Estimates from a network trained on simulations for real and hypothetical materials (not calculations):

Er(10-11) (P6_3/mmc) deposited on BN(0001) (P6_3/mmc) was studied in ML-r2SCAN+rVV10 (remark: this method failed a lab check), where its work of interfacial separation equals 0.5 J/m2. amorphous Si36B23Ca21Zr20 oxide was studied in ML-r2SCAN with HSE06's shift (remark: a learned potential made the glass; this method failed a lab check), where its predicted band gap energy by the Tauc method equals 5.8 eV. Within ML-r2SCAN meta-GGA, Rb5TlCl6 (rubidium thallium chloride) (space group #12) is found to have a predicted band gap of 5.0 eV. Within ML-r2SCAN+rVV10, a-ZnO-SnO2-Al2O3 (molar ratio 49.5:43:7.5) (remark: a learned potential made the glass) is found to have a Young's modulus (Y) of 118 GPa. Within ML-r2SCAN meta-GGA, ZrCuAuP2 (zirconium copper gold phosphide) (space group #156) is found to have a formation enthalpy of -0.6 eV atom⁻¹. A copper vacancy defect in CuCrTiS4 (copper chromium titanium sulfide) (space group #3) (in the growth that favours it most) was studied in ML-r2SCAN with HSE06 band edges (remark: further charges may be stable), where its formation energy (E_F = E_g/2) equals 0.2 eV. bilayer Mg(OH)2 was studied in ML-r2SCAN+rVV10 (remark: this method failed a lab check), where its interlayer separation energy equals 0.55 J/m2. the Sr0.5Pb0.5SnO3–SrHf0.25Ti0.75O3 heterointerface on KNbO3(001) was studied in an ML model of a dielectric-dependent hybrid with spin–orbit coupling (remark: this method failed a lab check), where its VBO (first layer − the second layer) equals 0.5 eV. Within ML-r2SCAN+rVV10 with HSE06 band edges, the RuAl(110)/BeO(11−20) (wurtzite structure) interface is found to have an n-SBH of 5.1 eV. Within ML-r2SCAN on a learned potential's paths, C migration by the vacancy mechanism in Al4Ni2C (space group Fd-3m) (path: the easiest) is found to have an E_mig of 3.2 eV. Within ML-r2SCAN meta-GGA, GeLi4MgO6 (space group #5) is found to have a m_h* of 2.7 m_0. a-S62As24Ga14 was studied in ML-r2SCAN+D3 (remark: a learned potential made the glass), where its formation energy per atom (ΔE_f) equals -0.2 eV atom⁻¹. Within ML-r2SCAN meta-GGA, a (102) slab of orthorhombic lithium magnesium nitride is found to have an E_surf of 1.1 J/m2. A dilute Fe solute in Nb (space group Im-3m) was studied in ML-r2SCAN meta-GGA, where its dissolution energy from the elemental solute equals 0.4 eV. amorphous Bi72Ti14Nb14 oxide was studied in ML-r2SCAN+rVV10 (remark: a learned potential made the glass), where its Young's modulus (Y) equals 54 GPa. Au(100) (Fm-3m) deposited on Ta2C(0001) (P-3m1) was studied in ML-r2SCAN+rVV10 (remark: this method failed a lab check), where its work of interfacial separation equals 4.3 J/m2. Silicon substituting for vanadium in LaV3O9 (lanthanum vanadium oxide) (space group #11) was studied in ML-r2SCAN with HSE06 band edges (remark: further charges may be stable), where its charge-state transition level (0/-) referenced to the VBM equals 1.6 eV. A (100) slab of AgAsCs2Se4 (space group #82) was studied in ML-r2SCAN meta-GGA, where its IP equals 5.1 eV. Within ML-r2SCAN meta-GGA, a-HfO2-Sc2O3-Al2O3 (molar ratio 58.2:22.7:19.1) (remark: a learned potential made the glass) is found to have a zero-frequency dielectric constant of 17. Pm-3m NbIr3(110) on R-3c LaAlO3(11-20) was studied in ML-r2SCAN+rVV10 (remark: this method failed a lab check), where its work of interfacial separation equals 2.4 J/m2. ML MoTe2 covered by a-Ta0.8Zr0.2O2.4 was studied in ML-r2SCAN with hybrid band edges (remark: a learned potential made the glass; this method failed a lab check), where its CBO (insulator − the semiconductor) equals 0.6 eV. Within ML-HSE06 hybrid DFT, amorphous As22Sb9Te53Se16 (remark: a learned potential made the glass) is found to have a predicted band gap excluding tail states of 1.4 eV. a-Si52Sb27In21 was studied in ML-r2SCAN+rVV10 (remark: a learned potential made the glass), where its Young's modulus (Y) equals 61 GPa. the Mo(110)/Li2SiO3(100) (lithium metasilicate structure) interface was studied in ML-r2SCAN+rVV10 (remark: this method failed a lab check), where its work of separation (WoS) equals 0.7 J/m2. Within ML-r2SCAN+rVV10 with HSE06 band edges, the ML ZrS3/HfTe2 interface (remark: this method failed a lab check) is found to have an n-SBH of 0.3 eV. Within an ML model of a learned potential, a-Te36Ga32As24Ge8 is found to have a volumetric mass density of 5.1 g/cm3. Within ML-r2SCAN meta-GGA, NbRh3 on GaAs(001) is found to have a specific interface energy γ_i of 0.7 J/m2. Within ML-HSE06 hybrid DFT, Ca3ThMn2F16 (calcium thorium manganese fluoride) (space group #150) is found to have an ε_∞ of 2.3. A (001) slab of Tm2Rh3Ge5 (thulium rhodium germanide) (space group #15) was studied in ML-RPBE, where its RPBE-calculated adsorption energy E_ads for OH equals -0.7 eV. the RuAl(110)/Al2SiO5(101) (andalusite structure) interface was studied in ML-r2SCAN+rVV10 with HSE06 band edges, where its n-SBH equals 2.9 eV. a-La2O3-TiO2-Ga2O3 (molar ratio 52.5:36.1:11.5) was studied in ML-r2SCAN+rVV10 (remark: a learned potential made the glass), where its Young's modulus (Y) equals 87 GPa. Within ML-r2SCAN meta-GGA, the (12-32) surface of Tm2Rh3Si (space group R-3m) is found to have a vacuum work function of 3.7 eV.